Please note that all values here are machine-learned estimates of the indicated method's results, not actual calculations or measurements. Some random noise has been added.

Going by ML-r2SCAN+rVV10, the film-substrate work of separation (including relaxation, with the impurity remaining on the surface where it is more stable) for TiO2(101) (rutile structure) covered first with P impurities at 1.3e15 cm⁻² and then with Pd(111) (remark: this method failed a lab check: a work of adhesion's change between two substrates) should be about 0.8 J/m2.
Evaluating the overall binding energy for a vacancy decorated with two N and two Se on adjacent substitutional sites in silicon (remark: all defects neutral) with ML-HSE06 gives 10.5 eV.
Turning to a vacant site bordered by four C in substitutional positions in Ge (Fd-3m) with an extra Mo atom between lattice sites attached (remark: all defects neutral), the ML-HSE06 incremental interstitial binding energy amounts to about 4.2 eV.
The table lists the ML-HSE06 defect-pair binding energy for substitutional Br on the Se site and Sr occupying one Zn site on neighbouring sites in zinc-blende ZnSe (remark: all defects neutral) as 0.87 eV.
The stepwise interstitial binding energy for interstitial Ru trapped by a single C2V defect in Si (Fd-3m) (remark: all defects neutral), according to ML-HSE06, is 3.6 eV.
If ML-HSE06 is used for an interstitial vanadium atom in the first coordination shell of one Zr atom in place of a host Ga atom in GaN, the resulting pair binding energy (energy of the isolated neutral defects minus that of the neutral pair) is 0.4 eV.
Note on Ca(111) in contact with Al-ended Ti2AlC(0001) (211 MAX structure) across an interface containing a sheet density of 1.1e15 H atoms per cm² (remark: this method has passed no lab check, and failed one on pairs that react): work of separation (relaxed separated slabs minus the joined interface, per unit area, with the impurity on its preferred side) with ML-r2SCAN+rVV10 is 1.11 J/m².
The neutral-pair binding energy obtained with ML-HSE06 for Zn at an interstitial site adjacent to one Se atom in place of a host O atom in HfZrO4 (Pc) is 0.4 eV.
For the total complex binding energy (summed formation energies of the neutral constituents minus that of the neutral cluster) of a vacancy whose nearest neighbours include one Be and one Ga in germanium, ML-HSE06 yields about 1.5 eV.
According to ML-r2SCAN, the interfacial dopant segregation energy for F at an interstitial site at the interface between Cd and SiGe(110) (remark: an idealized interface) equals -1.55 eV.
The ML-r2SCAN data give the dopant segregation energy (best interface site relative to the semiconductor interior, negative if the interface is preferred) for the Zr interstitial at the Si(001) face beneath a layer of amorphous Sc0.9Hf0.1O1.55 (remark: an idealized interface; a learned potential made the glass) as about -3.0 eV.
What does ML-HSE06 give for the neutral complex binding energy of a complex of a single Li atom replacing Hf and the O vacancy at nearest-neighbour separation in monoclinic HfO2? about 7.2 eV.
We report the ML-r2SCAN interface segregation energy (lowest-energy interface site minus semiconductor bulk site) for a substitutional P atom sitting between the ZrIr3 film and the SiGe(001) surface (remark: an idealized interface) as -1.0 eV.
For a system consisting of an interface holding 10.5 N atoms per square nanometre between Rh(111) and SiO2(111) (α-cristobalite structure) (remark: this method failed a lab check: a work of adhesion's change between two substrates), the ML-r2SCAN+rVV10 relaxed adhesion energy (work per area to split the interface, minimized over which surface keeps the impurity) is about 0.5 J/m².
We consider a pair of adjacent defects in fluorite CeO2 comprising P substituting for O and the Te_O substitutional defect, for which the ML-HSE06 pair binding energy (energy of the isolated neutral defects minus that of the neutral pair) is 1.5 eV.
For the nearest-neighbour pair of one Mo atom in place of a host Ga atom and the Hf-on-Ga substitution in In0.5Ga0.5As, with In and Ga in alternate (001) planes (the real alloy is mostly random) (remark: all defects neutral), ML-HSE06 gives the defect-pair binding energy as 0.4 eV.
The ML-HSE06 data give the pairwise binding energy for TiO2 (I41/amd) containing a single Si atom replacing O and the Ge_Ti substitutional defect as nearest neighbours (remark: all defects neutral) as 0.0 eV.
